Predictions of a model fitted to DFT for possibly hypothetical materials

crystal; space group; case; method; result
AlHgAgTe₃; I-42d; (110) surface plane; ML-r²SCAN; ionization energy 5.4 eV
ZnMo2Te4; Fd-3m; neutral Te vacancy, Te-rich; ML-r²SCAN; defect formation energy 3.2 eV